Approximate values from a learned model (not calculations)

compound & theory & specific interface energy γi [J/m^2] \\
\hline
Cd/AlP(001) Schottky junction & ML-DFT (r2SCAN) & 0.81 \\